Properties predicted by machine learning (not calculations)

formula; symmetry; theory; average electron effective mass [mₑ]
La2 O9 Pm4; C2/m; ML-r²SCAN+U; 0.82
Ag1 F6 Ni1 Sr1; P21/c; ML-r²SCAN+U; 6.1
N1 O2 S4 Y5; C2/m; ML-r²SCAN; 1.11
Mg3 S3 Te1 Zn1; Pmc21; ML-r²SCAN+rVV10, without spin-orbit coupling, over all directions; 0.245
Ag1 In1 Se5 Y2; Cmc21; ML-r²SCAN; 0.32
Ga2 Ge1 Se4; C2/m; ML-r²SCAN; 0.256
N4 Si1 Zn4; Pbca; ML-r²SCAN; 0.224
CsRb3Cl4F32; P1; ML-r²SCAN; 10.7
Ca3 F1 P2; C2/c; ML-r²SCAN; 1.33
La1 S4 V1; Cmme; ML-r²SCAN; 1.88
Cs1 Na2 O8 P2 Yb1; P-3m1; ML-r²SCAN; 34
Ag4TiSe4; I-42m; ML-r²SCAN+rVV10; 1.44
Br1 Cl2 Ti1; Amm2; ML-r²SCAN+U+rVV10; 8.4
O6 Sn2 Zr1; Pm; ML-r²SCAN+rVV10; 0.37
C24H16Cl2Au2N2O2; P-1; ML-r²SCAN+rVV10; 4.3
As1 Ga4 Se12 Te4 V3; P1; ML-r²SCAN+rVV10; 1.75
Ba4 Ce1 Hf3 O24 Pt1 Sn11; C2; ML-r²SCAN; 8.3
CuFe(CO3)2; C2/m; ML-r²SCAN+U; 8.8
K2TeOF4; Cmcm; ML-r²SCAN; 2.01
C18H13BF2Ag2O3; P-1; ML-r²SCAN+rVV10; 4.5
O4 Si1 V2; Imma; ML-r²SCAN; 0.94
Br2 Cd1 Cs1 Hg1 I3; Cmc21; ML-r²SCAN+rVV10; 0.41
Ra4Y2MnZnMo6O20; P-1; ML-r²SCAN+U; 3.3
LiY3Ti3Ag2S12; P-1; ML-r²SCAN; 1.79